Surrogate-model predictions

Task: estimate the ML-r2SCAN+rVV10 result for the TiGa3(001)/LaCuOSe(102) interface (remark: this method failed a lab check: work of separation).
Answer: separation work 1.43 J/m2

Task: estimate the ML-r2SCAN+rVV10 result for the RuB2(001)/Ba2ZrO4(001) interface (remark: this method failed a lab check: work of separation).
Answer: separation work 1.31 J/m2